1. Li2Cu3MoO8 (P21/c): ML-r2SCANh (remark: without LO-TO splitting) highest zone-center phonon 850 cm⁻¹
2. Nb3Si (I-4): ML-DFT (r2SCAN) (remark: without LO-TO splitting) highest zone-center phonon 396 cm⁻¹
3. Cs2Co3S4 (Ibam): ML-DFT (r2SCAN) (remark: without LO-TO splitting) highest zone-center phonon 330 cm⁻¹
4. Bi25RuO40 (R3): ML-DFT (r2SCAN) (remark: without LO-TO splitting) highest zone-center phonon 676 cm⁻¹